ML-r2SCAN+U predicts that KSr2Ti2OsO9 (P21/m) has an electron effective mass of 0.67 electron masses. ML-r2SCAN+rVV10 gives Sr2YInTe5 (Cmc21) an electron effective mass of 0.30 electron masses.